# Neural-network predictions for known or invented materials

Calculations on P4/nmm HfSiS(001) on Fm-3m MgO(100) with ML-r²SCAN+rVV10 with HSE06 band edges (remark: this method failed a lab check) yield an n-SBH of 5.00 eV. With ML-r²SCAN+rVV10 with HSE06 band edges, we obtain for Fm-3m LaTe(100) on Fm-3m TiO2(111) (remark: this method failed a lab check) an n-SBH of 0.31 eV.